Properties predicted by machine learning for possibly hypothetical materials

[ML-r²SCAN] GaMg₂Pt in Fm3̄m: root mean square (RMS) electron velocity on the Fermi surface = 11.5 ×10⁵ m/s